Estimates, from a fitted model

For each compound: ML-estimated Young's modulus [GPa]; ML-estimated hardness [GPa]; ML-estimated total thermal conductivity [W/(m K)]; ML-estimated shear modulus [gigapascals]; ML-estimated Debye θ [K]
Hf₀.₁Ti₀.₉ [P6₃/mmc] | 118, 2.6, 16, 45.1, 345
Zr0.91Ta0.09C | 417, 27, 28, 176, 689
Ba₀.₉₂Ni₄Sb₉.₉Sn₂.₁ [Im3̄] | 107, 4.9, 11, 42.4, 253
Co₅TiTaNbHoHf | 186, 8, 17, 71, 335
Ga₂BaPr₂O₇ | 181, 8, 2.6, 72, 446
Sn0.01Mg0.99O | 305, 9, 32, 128, 927
Nb₀.₂₇Fe₀.₇₃ | 226, 10, 17, 83, 418
Te₂CS | 19.8, 1.3, 2.2, 7.8, 147
Ti₂Hf₃C₂O₃ | 301, 15, 12, 121, 463
Sr₃CuH₆Rh₂S₁₀ | 53, 2.7, 1.2, 20.6, 281
Fe₃Se [Pnma] | 101, 4.3, 3.3, 36.5, 281
Fe₄Sr₃H₆O₁₂ | 104, 4.6, 3.5, 40.6, 430
BH₂C₄N₄ | 13.1, 1.9, 4.8, 5.3, 234
Sb₂N [Pbcn] | 70, 3.1, 4.7, 29.0, 237
Cu₂AlZr | 145, 4.9, 38, 55, 344
AgBaPS₄ | 42.3, 1.9, 0.77, 16.6, 222
Sn₂Eu₂Ce | 62, 2.0, 1.3, 25.5, 184
Pd₁₁Ir₄ | 212, 1.0, 72, 78, 317
Yb₃SbO₇ | 210, 13, 2.4, 79, 423
RhSnMg | 119, 4.6, 30, 44.9, 293
Si₀.₈Pb₀.₂ | 99, 5.3, 11, 40.5, 329
Mg2Nb3C2N3 | 363, 16, 14, 147, 608
Zr3SiC2 | 298, 5.5, 28, 123, 595
Pt₂AlAu | 196, 3.5, 33, 72, 269